A fitted model's guesses for possibly hypothetical materials (not simulated directly):

Within ML-r2SCAN, the (011̄2) face of TiTa(PO₄)₃ [R3c] is found to have a surface energy of 1.03 J/m². Hg₂SeS₄ [C2] was studied in ML-HSE06+D3, where its static dielectric constant equals 13.8.